amorphous B72Ni23Nb5 / ML-r²SCAN (remark: a learned potential made the glass) / ρ 6.03 g/cc
amorphous La47Hf30Ti23 oxide / ML-r2SCAN+rVV10 (remark: a learned potential made the glass) / ρ 6.69 g/cc